Machine-learning estimates for real and hypothetical materials (not first-principles results)

We ran ML-r2SCAN+rVV10 on a film of NbAs(001) on Sb$_2$Te$_3$(0001) (remark: this method failed a lab check) and found that its work of separation is 2.3 J/m².

We ran ML-r2SCAN+rVV10 on Fm-3m PrH2(111) on F-43m CdSe(110), fit 3 (remark: this method failed a lab check) and found that its work of separation is 1.1 J/m².